Task: estimate the ML-HSE result for the (010) surface of CaFeScO4 (space group Pc) (from the bulk band edges).
Answer: ionization potential 6.83 eV

Q: What does ML-r²SCAN+rVV10 give for MnSiTe$_{2}$ (space group P4/mmm)?
A: The predicted band gap is 0.00 eV.

Task: estimate the ML-r²SCAN result for the (001) surface of NaLaMoO5 (space group C2/m).
Answer: ionization potential 6.72 eV

Q: What does ML-r²SCAN+rVV10 with HSE06 band edges give for a film of Ni(001) on KCl(110) (rock salt type)?
A: The electron barrier is 2.26 eV.

Q: What does ML-r²SCAN+rVV10 give for a neutral N vacancy in Ge14H13N5ONa (space group P-1) (N-rich)?
A: The defect formation energy is 2.26 eV.

Q: What does ML-r²SCAN give for Ba5Ge5Pt14 (space group Cmcm)?
A: The energy of formation is -0.78 eV per atom.

Q: What does an ML model of a dielectric-dependent hybrid+SOC give for the SrHfO$_{3}$–PbTi$_{0.75}$Ge$_{0.25}$O$_{3}$ heterointerface, strained to LaScO$_{3}$ (001) (remark: this method failed a lab check)?
A: The electron barrier from the first layer into the second is -2.47 eV.

Q: What does ML-r²SCAN give for nickel containing dissolved bismuth at 700 kelvin?
A: The free energy of segregation to grain boundaries is -1.15 eV.

Task: estimate the ML-r²SCAN result for the (10-12) surface of NiSrIn (space group P-62m).
Answer: work function 2.87 eV

Q: What does ML-HSE give for O-site N in Sr$_{6}$ScAl(BO$_{3}$)$_{6}$ (space group R$\bar{3}$) (remark: further charges may be stable)?
A: The transition level above valence band (0/-1) is 2.72 eV.

Q: What does ML-r²SCAN+rVV10 with HSE06 band edges give for Im-3m Ta(110) on P4/nmm BiOF(001) (remark: this method failed a lab check)?
A: The electron barrier is 0.65 eV.

Task: estimate the ML-HSE result for O-site N in C$_{19}$H$_{20}$O (space group Cmc2$_{1}$) (remark: further charges may be stable).
Answer: transition level above valence band (+1/0) 0.01 eV

Q: What does ML-r²SCAN give for Bi2RuC4O5 (space group P-1)?
A: The static permittivity is 12.4.

Q: What does an ML model of the study of adsorption in HSE06 (starting from r²SCAN+rVV10's structures) give for the (110) surface of In2AlAsSe3 (space group P1)?
A: The adsorption energy of S by HSE06 is -0.04 eV.

Task: estimate the ML-r²SCAN result for the (0001) surface of Li4Co3Cu8Ru (space group R-3m).
Answer: surface energy 1.13 J/m²

Q: What does ML-r²SCAN+rVV10 with HSE06 band edges give for BaSiN$_{2}$(010) (Cmce) grown on Al$_{2}$O$_{3}$(100) (C2/m)?
A: The valence offset (film less substrate) is 4.79 eV.

Q: What does ML-r²SCAN give for Ba$_{3}$YMg$_{4}$ (space group P4/mmm)?
A: The plasma frequency is 3.07 eV.

Q: What does an ML model of a dielectric-dependent hybrid+SOC give for the KNbO$_{3}$–PbSnO$_{3}$ heterointerface, strained to KTaO$_{3}$ (001) (remark: this method failed a lab check)?
A: The electron barrier from the first layer into the second is 0.67 eV.

Task: estimate the ML-r²SCAN with HSE06's shift result for a-Ti$_{0.38}$Al$_{0.36}$Hf$_{0.21}$Y$_{0.05}$O$_{1.79}$ (remark: a learned potential made the glass; this method failed a lab check).
Answer: predicted Tauc gap 4.29 eV

Q: What does ML-r²SCAN+rVV10 give for CsBeBAsP (space group Imm2)?
A: The shear modulus is 32.4 GPa.

Q: What does ML-HSE06+SOC give for the Zn$_{0.125}$Mg$_{0.875}$S$_{0.875}$Se$_{0.125}$–Ge$_{0.9375}$Sn$_{0.0625}$ heterointerface, strained to GaAs$_{0.8125}$P$_{0.1875}$ (110) (remark: this method failed a lab check)?
A: The electron barrier from the first layer into the second is -0.55 eV.

Q: What does ML-r²SCAN+U give for CuZn7O8 (space group P4/mmm)?
A: The bulk modulus is 175 GPa.

Task: estimate the ML-r²SCAN with HSE06's shift result for amorphous Si68Al26Li6 oxide (remark: a learned potential made the glass; this method failed a lab check).
Answer: predicted Tauc gap 6.77 eV

Q: What does ML-r²SCAN+rVV10 with HSE06 band edges give for YOF(0001) (R$\bar{3}$m) grown on PbTiO$_{3}$(100) (P4mm)?
A: The valence offset (film less substrate) is -1.31 eV.

Task: estimate the ML-r²SCAN+U result for the (2-1-12) surface of CrPbPO6 (space group P-31c).
Answer: surface energy 0.83 J/m²

Task: estimate the ML-r²SCAN+rVV10 result for the (11$\bar{2}$3) facet of Mg$_{9}$Ge$_{2}$S$_{8}$ (space group R3m).
Answer: surface energy 0.79 J/m²

Task: estimate the ML-r²SCAN+rVV10 with HSE06 band edges result for a SrRuO$_{3}$(010) (Pnma) contact on AlN(10$\bar{1}$0) (P6$_{3}$mc) (remark: this method failed a lab check).
Answer: electron barrier 3.75 eV

Task: estimate the ML-r²SCAN result for the (021) facet of SrCu$_{2}$Sn$_{2}$Bi$_{4}$ (space group Cmmm).
Answer: work function 3.99 eV

Q: What does ML-r²SCAN with HSE06's shift give for amorphous silicon aluminum boron oxynitride (Si$_{0.54}$Al$_{0.32}$B$_{0.14}$O$_{0.795}$N$_{0.65}$) (remark: a learned potential made the glass; this method failed a lab check)?
A: The predicted Tauc gap is 5.19 eV.

Task: estimate the ML-HSE06+SOC result for the Hg$_{0.0625}$Cd$_{0.9375}$Te–Cd$_{0.125}$Mg$_{0.875}$Te heterointerface, strained to CdTe (001) (remark: this method failed a lab check).
Answer: hole barrier from the first layer into the second 0.60 eV

Task: estimate the ML-HSE result for Te-site N in SrTe$_{2}$ (space group I4/mcm) (remark: further charges may be stable).
Answer: transition level above valence band (0/-1) 0.08 eV

Task: estimate the ML-r²SCAN+rVV10 result for NbS$_{3}$ (space group P2$_{1}$/c).
Answer: bulk modulus 45.1 GPa